# A fitted model's guesses for real and hypothetical materials

[ML-r2SCAN with HSE06 band edges] Nb5Si3/c-BN (110) metal-semiconductor junction (remark: this method failed a lab check): electron injection barrier = 2.9 eV
[ML-r2SCAN+rVV10] amorphous Sn64In25Fe11 oxide (remark: a learned potential made the glass): formation energy per atom (E_form) = -1.8 eV/atom
[ML-r2SCAN] Sr3CaSn4O12 (space group P4/mmm), (100) surface: surface energy γ = 1.3 J m⁻²
[an ML model of the study of adsorption in HSE06+D4 (starting from r2SCAN's structures)] ordered Sr0.75Ba0.25O (201) surface (space group #65): F adsorption energy (HSE06+D4) = 0.6 eV
[ML-r2SCAN with HSE06 band edges] Sc7WMo12O48 (space group #1), Mo_{Sc} center (remark: further charges may be stable): (1+/0) level relative to the valence band maximum = 1.1 eV
[ML-HSE06] HfTeS (space group #64): predicted bandgap energy = 0.4 eV
[an ML model of a learned potential] amorphous Sr48As47Al5 oxynitride with 36% N: mass density = 4.3 g/cm³
[ML-r2SCAN] RbPbCl3 (space group #62): predicted bandgap energy = 3.5 eV